{"compound": "tetragonal Sr2Mg3V4Al", "space_group": "P-4m2", "method": "ML-r2SCAN meta-GGA", "lowest plasmon [eV]": 12}
{"compound": "tetragonal RhGaGe", "space_group": "P4/nmm", "method": "ML-r2SCAN meta-GGA", "zero point energy [meV/atom]": 28}
{"compound": "PtCu2Be9", "space_group": "P-4m2", "method": "ML-r2SCAN meta-GGA", "interband ε2 (1 eV)": 21}
{"compound": "hexagonal Nd3MnAlS7", "space_group": "P63", "method": "ML-r2SCAN and HSE06", "largest shear d [pC/N]": 41}